compound, space group, system, method, remark, result
bilayer of BaSb₂F₁₂, -, -, ML-r2SCAN+rVV10, this method failed a lab check, separation energy per unit area 0.284 J/m^2
CdSe/CdSTe (81.25% Te) heterojunction (substrate: Zn₀.₁₂₅Cd₀.₈₇₅Se(001)), -, -, ML-HSE06 + spin-orbit coupling, this method failed a lab check, valence band offset of the first layer with respect to the second layer -0.83 eV
Hg₄SSe₃, C2/m, -, ML-r2SCAN+rVV10, -, estimated energy band gap 0.19 eV
glassy Si₀.₉₃Ca₀.₀₇O₁.₂₆N₀.₄₄, -, -, ML-r²SCAN, a learned potential made the glass, total dielectric constant (electronic + ionic) 5.63
β-Al₀.₂₅In₀.₂₅Ga₁.₅O₃/β-(Al₀.₃₇₅Ga₀.₆₂₅)₂O₃ heterojunction (substrate: β-Al₁.₅Ga₀.₅O₃(2̄01)), -, -, an ML model of a dielectric-dependent hybrid + spin-orbit coupling, this method failed a lab check, conduction band offset of the second layer with respect to the first layer 0.62 eV
TiAl₃(112) on monoclinic BiVO₄(010), -, -, ML-r2SCAN+rVV10, this method failed a lab check, work of separation per unit area 2.02 J/m^2
LaNiNpO₆ (31̄2̄1) surface, P3̄1c, from the bulk band edges, ML-HSE, -, VBM depth below vacuum 6.96 eV
InGaAs (43.75% In)/Ge heterojunction (substrate: Si(110)), -, -, ML-HSE06 + spin-orbit coupling, this method failed a lab check, valence band offset of the first layer with respect to the second layer -0.36 eV